Q: What does ML-DFT (r2SCAN) give for Np₂YAgAu₂In₃ (Amm2)?
A: The lowest plasmon frequency is 12 eV.